Machine-learning estimates, not calculations

Calculations on the N(i)-Fe(i) associate in w-aluminum nitride with surrogate HSE06 yield a pairing energy (Fe(i)[0] + N(i)[-] -> (Fe(i)–N(i))[-], isolated defects minus complex) of 1.03 eV.
Calculations on the Cr(i)-V(Hf) associate in monoclinic hafnium oxide (space group P21/c, No. 14) with ML-predicted HSE06 (remark: shallow levels aren't counted) yield a (+/0) thermodynamic transition level above the valence band edge of 1.78 eV.
With estimated HSE06, we obtain for the Ta(In)-Ba(In) associate in IGZO (space group P2/m, No. 10) (ordered arrangement of the alloy atoms) (remark: shallow levels aren't counted) a (2+/+) thermodynamic transition level above the valence band edge of 0.22 eV.
Calculations on Sc migration by the interstitial mechanism in GaAs (space group F-43m) (zinc-blende, charge +1) with ML-predicted HSE06 yield a migration barrier of 1.53 eV.
With ML-predicted HSE06, we obtain for the Cr(i)-Sc(Al) associate in alpha-alumina (space group R-3c, No. 167) (remark: shallow levels aren't counted) a (2+/+) thermodynamic transition level above the valence band edge of 3.41 eV.
With ML-estimated HSE06, we obtain for the Cu(i)-V(S) associate in 2H-molybdenum disulfide (remark: shallow levels aren't counted) a (0/-) thermodynamic transition level above the valence band edge of 0.81 eV.
With ML-estimated r2SCAN, we obtain for diffusion of interstitial In in cadmium telluride (space group F-43m, No. 216) (zinc-blende, q=+3) a migration barrier of 1.05 eV.
Calculations on the Ca(Zr)-Be(Hf) associate in ordered Hf0.5Zr0.5O2 (space group Pc, No. 7) (ordered arrangement of the alloy atoms) with surrogate HSE06 yield a pairing energy (Be(Hf)[+] + Ca(Zr)[0] -> (Be(Hf)–Ca(Zr))[+], isolated defects minus complex) of 1.67 eV.
Calculations on diffusion of C-site Sn via C vacancies in silicon carbide (space group F-43m, No. 216) (3C, q=-2) with ML-predicted HSE06 yield a migration barrier of 5.1 eV.
With ML-estimated HSE06, we obtain for the Y(Sn)-C(Sn) associate in rutile tin dioxide (space group P42/mnm, No. 136) (remark: shallow levels aren't counted) a (+/0) thermodynamic transition level above the valence band edge of 0.64 eV.
With ML-predicted HSE06, we obtain for the C(i)-Y(Ga) associate in CuAu-I ordered In0.5Ga0.5As (ordered arrangement of the alloy atoms) a pairing energy (E_F at the VBM, isolated defects minus complex) of 0.31 eV.
With estimated HSE06, we obtain for the Li(i)-Ag(Ga) associate in wurtzite gallium nitride (space group P63mc, No. 186) a pairing energy (neutral defects, isolated defects minus complex) of 3.16 eV.